| compound | symmetry | theory | shear modulus [GPa] |
|---|---|---|---|
| AgInTeSe | R3m | ML-r2SCAN+rVV10 | 10.3 |